Estimates, from a fitted model

Columns: ML-estimated volume per atom [Å³ per atom]; ML-estimated thermal conductivity [W/(m K)]; ML-estimated highest optical phonon frequency [cm⁻¹]; ML-estimated shear modulus [GPa]; ML-estimated formation enthalpy [eV/atom]
Ba5SnTe3F8 = 23.7 1.3 405 22.7 -3.2
Cl4SI2O4 = 22.9 1.0 1099 6.2 -0.49
TmAsSe = 21.4 3.1 226 48.2 -1.5
Li2In2SnTe6 (Cc, #9) = 32.3 1.2 316 11.2 -0.56
Fe2.2Co0.8Se = 13.56 6.8 299 36.6 -0.17
Li1.9Ag0.1TeS3 = 20.8 1.3 397 15.3 -0.74
Ho6Fe2Ga (Immm, #71) = 24.0 1.1 194 29.0 -0.27
W3Te4 (R-3, #148) = 25.0 2.8 232 16.7 -0.15
KMgI3 = 37.0 0.58 247 8.1 -1.5
Sm3Cu4Ge4 = 18.05 22 246 60 -0.64
BaNaBeSi2O6F (P2_12_12_1, #19) = 12.74 1.7 1137 43.9 -3.2
K3Cs2RbTeO6 = 21.4 0.74 631 14.2 -1.7
GdNiO2 = 13.13 6.6 555 49.1 -2.5
Sr3InAs3 = 29.2 1.2 212 26.0 -1.1
PtSCl4 = 25.7 2.8 508 7.9 -0.42
TaRhSn = 19.18 9 218 75 -0.51